Surrogate-model predictions

4H-SiC (P6$_3$mc, #186), v$_{Si}$-mediated Cu$_{Si}$ diffusion, q=0; surrogate hybrid DFT (HSE06); migration barrier: 3.87 eV
InGaZnO$_4$ (indium gallium zinc oxide) (P2/m, #10), Ge-Ta pair (Ge$_{Zn}$–Ta$_{In}$), atomically ordered alloy; ML-predicted hybrid DFT (HSE06); binding energy (positive if they attract) (between neutral defects): -0.86 eV
GaN (gallium nitride), Cd-Co pair (Cd$_{Ga}$–Co$_{i}$); estimated hybrid DFT (HSE06); binding energy (positive if they attract) (Cd_Ga(-1) + Co_i(+1) → Cd_Ga–Co_i(0)): 0.75 eV
tetragonal SnO (P4/nmm, #129), v$_{O}$-mediated C$_{O}$ diffusion, q=0; ML-estimated DFT (r2SCAN); migration barrier: 1.93 eV
Si (Fd-3m), F migration by the vacancy mechanism, diamond-cubic, on Si's site, paired with a vacancy of Si, charge +1; ML-predicted hybrid DFT (HSE06); migration barrier: 3 eV
α-Al$_2$O$_3$ (R$\bar{3}$c, #167), S-H pair (S$_{O}$–H$_{i}$); ML-hybrid DFT (HSE06); binding energy (positive if they attract) (Fermi level at the valence band's top): -0.99 eV
hexagonal La2O3 (P-3m1), Sr on La's site next to interstitial C; surrogate hybrid DFT (HSE06) (remark: shallow levels aren't counted); transition level above valence band (+3/+1): 3.06 eV
ordered Hf$_{0.5}$Zr$_{0.5}$O$_2$ (Pc, #7), Ca-Ta pair (Ca$_{Zr}$–Ta$_{Zr}$), atomically ordered alloy; ML-estimated hybrid DFT (HSE06); binding energy (positive if they attract) (Ca_Zr(-2) + Ta_Zr(0) → Ca_Zr–Ta_Zr(-2)): 0.09 eV